Machine-learning estimates, not calculations

diamond cubic Si (Fd-3m), Ge on Si's site next to interstitial Be; ML-predicted hybrid DFT (HSE06); pairing energy (> 0 is attractive) for Ge_Si^{0} + Be_i^{0} → (Ge_Si–Be_i)^{0} 0.09 eV
4H-SiC, Ca_C-O_i pair; estimated hybrid DFT (HSE06) (remark: shallow levels aren't counted); (+3/+2) defect level above the top of the valence band 0.15 eV
β-Si3N4, interstitial sulfur (S_i) diffusion, +1 charge state; ML-predicted hybrid DFT (HSE06); migration barrier 0.72 eV
monoclinic HfO2 (P2_1/c), In_Hf-Mn_i pair; ML-hybrid DFT (HSE06); pairing energy (> 0 is attractive) for Fermi level at the host's own trapped hole's level 0.91 eV
wurtzite AlN (P63mc), As on N's site next to Zr on Al's site; ML-predicted hybrid DFT (HSE06) (remark: shallow levels aren't counted); (0/−1) defect level above the top of the valence band 4.97 eV
zinc-blende GaAs (F-43m), Mo on Ga's site next to interstitial Li; estimated hybrid DFT (HSE06) (remark: shallow levels aren't counted); (+2/+1) defect level above the top of the valence band 0.42 eV
α-Al2O3 (R-3c), Cl_O-Li_Al pair; surrogate hybrid DFT (HSE06) (remark: shallow levels aren't counted); (0/−1) defect level above the top of the valence band 1.36 eV
GeO2 (P42/mnm), P migration by the interstitial mechanism, rutile, charge +1; ML-predicted hybrid DFT (HSE06); migration barrier 1.51 eV
GaN (P63mc), Mo migration by the interstitial mechanism, wurtzite, charge 0; ML-predicted DFT (r2SCAN); migration barrier 1.7 eV
rhombohedral LaAlO3 (R-3c), Ti_La-V_Al pair; estimated hybrid DFT (HSE06) (remark: shallow levels aren't counted); (+1/−2) defect level above the top of the valence band 1 eV
Ge, Ag_Ge-N_Ge pair; ML-predicted hybrid DFT (HSE06) (remark: shallow levels aren't counted); (−1/−2) defect level above the top of the valence band 0.72 eV
zinc-blende GaP (F-43m), As on Ga's site next to Cd on Ga's site; ML-hybrid DFT (HSE06); pairing energy (> 0 is attractive) for As_Ga^{+2} + Cd_Ga^{-1} → (As_Ga–Cd_Ga)^{+1} 0.75 eV
CaF2 (Fm-3m), Mo on Ca's site next to interstitial Na; ML-estimated hybrid DFT (HSE06) (remark: shallow levels aren't counted); (0/−1) defect level above the top of the valence band 8.46 eV
cubic In2O3, Zn_In-Cu_i pair; estimated hybrid DFT (HSE06); pairing energy (> 0 is attractive) for n-type limit, EF = Ec 0.98 eV
ZnO, S_O-Sn_Zn pair; ML-estimated hybrid DFT (HSE06) (remark: shallow levels aren't counted); (+1/0) defect level above the top of the valence band 2.46 eV
cubic diamond (C), Sn_C-N_i pair; estimated hybrid DFT (HSE06); pairing energy (> 0 is attractive) for neutral pair from neutral constituents 0.49 eV
α-quartz SiO2 (P3221), Hf on Si's site next to S on O's site; ML-predicted hybrid DFT (HSE06) (remark: shallow levels aren't counted); (+3/+2) defect level below the bottom of the conduction band 7.31 eV
InP (F-43m), Zr migration by the interstitial mechanism, zinc-blende, charge +1; ML-DFT (r2SCAN); migration barrier 1.63 eV
MgO, Li_Mg-Zn_Mg pair; surrogate hybrid DFT (HSE06) (remark: shallow levels aren't counted); (+1/0) defect level below the bottom of the conduction band 6.12 eV
anatase (TiO2), Co_i-O_i pair; ML-estimated hybrid DFT (HSE06); pairing energy (> 0 is attractive) for Co_i^{+1} + O_i^{-2} → (Co_i–O_i)^{-1} 0.46 eV
zircon-type ZrSiO4, C_O-Mn_Zr pair; ML-hybrid DFT (HSE06); pairing energy (> 0 is attractive) for C_O^{+2} + Mn_Zr^{0} → (C_O–Mn_Zr)^{+2} 3.07 eV
cuprite Cu2O, F_O-La_Cu pair; estimated hybrid DFT (HSE06) (remark: shallow levels aren't counted); (0/−1) defect level above the top of the valence band 2 eV
hexagonal La2O3 (P-3m1), Nb on La's site next to Ta on La's site; ML-predicted hybrid DFT (HSE06) (remark: shallow levels aren't counted); (−1/−2) defect level above the top of the valence band 4.92 eV
ZrO2 (P21/c), vanadium migration by the interstitial mechanism, monoclinic, charge +2; ML-estimated hybrid DFT (HSE06); migration barrier 2.67 eV
zincblende Si0.5Ge0.5 (F-43m), Br_Si-Sn_Ge pair, compositionally ordered alloy; ML-predicted hybrid DFT (HSE06) (remark: shallow levels aren't counted); (0/−1) defect level above the top of the valence band 0.99 eV
rutile SnO2, interstitial iron (Fe_i) diffusion, +3 charge state; estimated hybrid DFT (HSE06); migration barrier 0.5 eV
hexagonal BN, Ge_B-S_N pair; ML-estimated hybrid DFT (HSE06); pairing energy (> 0 is attractive) for Ge_B^{+1} + S_N^{+1} → (Ge_B–S_N)^{+2} -1.3 eV
ceria (CeO2), Cl_O-P_Ce pair; surrogate hybrid DFT (HSE06); pairing energy (> 0 is attractive) for neutral pair from neutral constituents 1.82 eV
β-Ga2O3 (C2/m), interstitial Mn next to interstitial N; estimated hybrid DFT (HSE06) (remark: shallow levels aren't counted); (+2/+1) defect level below the bottom of the conduction band 1.81 eV
HfSiO4 (I41/amd), Ag on Si's site next to Cl on O's site; estimated hybrid DFT (HSE06); pairing energy (> 0 is attractive) for Ag_Si^{-3} + Cl_O^{+1} → (Ag_Si–Cl_O)^{-2} 2.28 eV
cubic Y2O3 (Ia-3), Ca_Y-Mo_Y pair; surrogate hybrid DFT (HSE06) (remark: shallow levels aren't counted); (+1/0) defect level above the top of the valence band 2.82 eV
InGaZnO4 (P2/m), Si on Zn's site next to Sn on Zn's site, an ordered alloy; ML-hybrid DFT (HSE06); pairing energy (> 0 is attractive) for Si_Zn^{+2} + Sn_Zn^{+2} → (Si_Zn–Sn_Zn)^{+4} -1.16 eV